Machine-learning estimates, not calculations

According to surrogate DFT-HSE06, migration of the Cl_Si–V_Si pair in 4H-SiC (net charge 0) has a migration barrier of 5.25 eV.